| Crystal | Space group | Case | Theory | Remark | Result |
|---|---|---|---|---|---|
| Mo (110)/fluorite-type BaF2 (111) stack | - | - | ML-r2SCAN+rVV10 with HSE06 band edges | - | n-type Schottky barrier height 2.72 eV |
| CaZrxGe1−xO3 (x = 0.5)/KTaxNb1−xO3 (x = 0.5) heterojunction (substrate: KTa0.5Sb0.5O3(001)) | - | - | an ML model of a dielectric-dependent hybrid+SOC | this method failed a lab check | conduction band discontinuity ΔE_c (positive if higher in KTa0.5Nb0.5O3) -2.80 eV |
| NbCu2 | Fd-3m | - | ML-r2SCAN | - | room-temperature resistivity 23.9 μΩ·cm |
| TaNi3 on Si(001), with segregated Ag | - | - | ML-r2SCAN with HSE06 band edges | this method failed a lab check | n-type Schottky barrier height 0.54 eV |
| Rh in the Cu matrix (T = 850 K) | - | - | ML-r2SCAN | - | ΔG_seg (bulk → GB) -0.13 eV |
| Li4MoS5 | P-1 | (001)-oriented surface | ML-r2SCAN | - | ionisation energy 5.51 eV |
| MoSe4 | P4/mmm | (113)-oriented surface | ML-r2SCAN+rVV10 | - | E_vac − E_F 4.79 eV |
| BiIn2GaS6 | P21/m | Mg_{In} defect, at the allowed chemical potentials that minimize its formation energy | ML-r2SCAN+rVV10 with HSE06 band edges | further charges may be stable | defect formation energy E^f for a mid-gap Fermi level 0.25 eV |
| β-(AlxGa1−x)2O3 (x = 0.75)/β-AlGaO3 heterojunction (substrate: β-Al0.5Ga1.5O3(−201)) | - | - | an ML model of a dielectric-dependent hybrid+SOC | this method failed a lab check | valence band discontinuity ΔE_v (positive if higher in β-Al1.5Ga0.5O3) -0.18 eV |
| Mo3Ge on GaN(0001) | - | - | ML-r2SCAN with HSE06 band edges | this method failed a lab check | n-type Schottky barrier height 0.96 eV |
| Ti3Lu on amorphous Al2O3 | - | - | ML-r2SCAN | a learned potential made the glass | ideal work of separation with unrelaxed surfaces 4.05 J m⁻² |
| Tl (0001)/1L phosphorene | - | - | ML-r2SCAN+rVV10 | - | work of separation without relaxation 0.54 J m⁻² |
| La2(CN2)3 | C2/m | - | ML-r2SCAN | - | predicted E_gap 2.81 eV |
| BaTiCu4Sb3 | R3 | - | ML-r2SCAN | - | room-temperature resistivity 93 μΩ·cm |
| Nb6PdSc | Pm-3 | - | ML-r2SCAN | - | plasma frequency 3.52 eV |
| W2Si3O12 | P213 | - | ML-r2SCAN | - | formation energy -2.65 eV atom⁻¹ |